Surrogate-model predictions

Calculations on P6422 TaSi2(10-10) on Pnma PbBr2(100) with surrogate r2SCAN+rVV10 (remark: this method failed a lab check: work of separation) yield a W_sep of 1.14 J m⁻².
Calculations on tetragonal AgAlS2(103) covered by hexagonal perovskite Ba5Nb4O15(0001) with surrogate r2SCAN+rVV10 yield a W_sep of 0.62 J m⁻².
With surrogate r2SCAN+rVV10, we obtain for NiAl(110) on MoB2(10−14) (rhombohedral MoB2 structure) (remark: this method has passed no lab check, and failed one on pairs that react) a W_sep of 3.23 J m⁻².
Calculations on tetragonal CuAlSe2(101) covered by cubic PbS(110) with surrogate r2SCAN+rVV10 yield a W_sep of 0.7 J m⁻².
With surrogate r2SCAN+rVV10, we obtain for the AgMg(110)/Sr-terminated orthorhombic perovskite-structured SrHfO3(010) interface (remark: this method failed a lab check: a work of adhesion's change between two substrates) a W_sep of 0.9 J m⁻².
Calculations on hexagonal PbI2(0001) covered by hexagonal Al5C3N(0001) with surrogate r2SCAN+rVV10 yield a W_sep of 0.25 J m⁻².
Calculations on NiAs-type RhTe(10-10) covered by tetragonal Ir3Si(001) with surrogate r2SCAN+rVV10 yield a W_sep of 2.39 J m⁻².
Calculations on P21/c MoO2(010) on Pm-3m ZrRh3(111) with surrogate r2SCAN+rVV10 yield a W_sep of 2.81 J m⁻².